Estimates for ideal, clean interfaces

We ran estimated r2SCAN+rVV10 on F-43m GaP(100) on P-4m2 AlGaAs2(001) [zincblende (100)] and found that its ideal work of separation is 2 J m-2. We ran estimated r2SCAN+rVV10 on a HfMo₂(111) (Fd3̄m)/Si(111) (Fd3̄m) stack (remark: this method failed a lab check: work of separation) and found that its ideal work of separation is 3.9 J m-2. When a Co(111) (Fm3̄m)/Ni₃S₂(101̄1) (R32) stack is calculated with estimated r2SCAN+rVV10, the ideal work of separation is 2.5 J m-2. When a Ho(101̄0) (P6₃/mmc)/Pd₂Si(112̄1) (P6̄2m) stack is calculated with estimated r2SCAN+rVV10, the ideal work of separation is 3.3 J m-2. When a ZrRh₃(111) (Pm3̄m)/Pt₂B(0001) (P6₃/mmc) stack is calculated with estimated r2SCAN+rVV10, the ideal work of separation is 4.2 J m-2. We ran estimated r2SCAN+rVV10 on Im-3m W(110) on P42/mnm RuO2(101) and found that its ideal work of separation is 4.7 J m-2. When a ZrSi(010) (Cmcm)/Pt₂Si(101) (I4/mmm) stack is calculated with estimated r2SCAN+rVV10, the ideal work of separation is 2.8 J m-2. When a Rb₂HgO₂(001) (I4/mmm)/LaYO₃(100) (Pnma) stack is calculated with estimated r2SCAN+rVV10, the ideal work of separation is 0.3 J m-2.